# Estimates from a network trained on simulations for known or invented materials

Calculations on Yb₂Si₅Ni₁₄Ge in Cmmm with ML-r2SCAN yield a ΔHf of -0.6 eV atom⁻¹.